Estimates, from a fitted model

# ML-estimated formation enthalpy [eV/atom]; ML-estimated bulk modulus [GPa]; ML-estimated θ_D [kelvins]
Ir0.9Zn0.1O2 (iridium zinc oxide) is -0.86, 290, 425
FePd2 intermetallic is -0.15, 180, 316
Ni0.98Fe0.02 is -0.02, 190, 468
TaH4Nd(SO4)2 is -1.90, 51, 329
Co2Sb3Yb is -0.50, 90, 265
NH4Fe(SO4)2 is -1.24, 35, 386
HfAl0.2Zn2.8 intermetallic is -0.31, 110, 309
Ni3Ge7 (nickel germanide) is -0.19, 120, 341
YSi2N2F5 is -3.05, 53, 425
NdMoO4Cl is -2.68, 63, 303
In2Ge3Se6 is -0.41, 35, 191
TbXeOF3 is -2.42, 27, 188
RuS1.176Se0.784 is -0.64, 170, 466
Cs6ZnSe4 (cesium zinc selenide) is -1.30, 16, 119
K2TcBr6 (potassium technetium bromide) is -1.28, 16, 142
Cs3B3AsF17 is -2.91, 13, 181
CaWO3 (calcium tungsten oxide) is -2.63, 180, 470
Rb2Ge2H2O5 is -1.71, 33, 283
ReFe intermetallic is -0.01, 290, 429
BiS0.44Se0.56I is -0.38, 24, 131
Ba2Sr2P4O10 is -2.86, 50, 326
Cr2SbCl9 is -1.24, 16, 206
Gd10Bi8Te27 (gadolinium bismuth telluride) is -0.92, 38, 172
La3Si11 (lanthanum silicide) is -0.42, 90, 408
CeSiNi4 is -0.56, 140, 373
Cu4TeS5 (#87) is -0.20, 67, 287
BaNi(CO3)2 is -2.01, 72, 391
Tl4CO4 is -1.00, 24, 127
BaCd3F8 (barium cadmium fluoride) is -2.87, 76, 295
ScCo3 intermetallic is -0.27, 140, 358
In1.71Fe0.29O3 (indium iron oxide) is -1.87, 190, 433
LuH1.96N0.006O0.014 (#225) is -0.73, 90, 370